{"compound": "Mg/O-terminated diamond (110)", "method": "ML-DFT-r2SCAN", "interface energy [J/m²]": -2.46}
{"compound": "Pt₂Se", "space_group": "R3̄m, rhombohedral", "method": "ML-r2SCAN+rVV10", "predicted band gap [eV]": 0.00}
{"compound": "Li₂CdGeSSe₃", "space_group": "Cm, monoclinic", "system": "Mg replacing Li (MgLi)", "method": "ML-DFT-HSE06", "remark": "further charges may be stable", "transition level above valence band (+1/0) [eV]": 2.43}
{"compound": "trigonal Mg₃Nb₆O₁₁ (011̄2) deposited on cubic ZnS (110)", "method": "ML-r2SCAN+rVV10 with HSE06 band edges", "valence offset (film less substrate) [eV]": 1.75}
{"compound": "Be₄PaN₄", "space_group": "P2₁/m, monoclinic", "system": "(100) surface", "method": "ML-DFT-PBEsol", "work function [eV]": 3.12}
{"compound": "CaAl3FeO9", "space_group": "P312", "method": "ML-PBEsol+U", "remark": "without LO-TO splitting", "highest zone-center phonon [cm-1]": 812}
{"compound": "NaCd₂AuS₄", "space_group": "Cmmm, orthorhombic", "system": "(130) surface", "method": "ML-r2SCAN+D4", "surface energy [J/m2]": 0.41}
{"compound": "BaSrCaSe₃O₉", "space_group": "P1̄, triclinic", "method": "ML-DFT-HSE06", "electronic permittivity": 3.00}
{"compound": "amorphous La₀.₅₅Hf₀.₂₇Al₀.₁₈O₁.₆₄", "method": "ML-DFT-r2SCAN", "remark": "a learned potential made the glass", "static dielectric constant": 21.2}
{"compound": "InMo₃N₅", "space_group": "Cm, monoclinic", "system": "(110) surface", "method": "ML-DFT-r2SCAN", "work function [eV]": 4.45}
{"compound": "Cs₃P₄O₁₂", "space_group": "P1, triclinic", "method": "ML-DFT-HSE06", "predicted band gap [eV]": 3.49}
{"compound": "ScTa3O9", "space_group": "P21/m", "method": "ML-GW (G₀W₀@r2SCAN)", "predicted band gap [eV]": 5.20}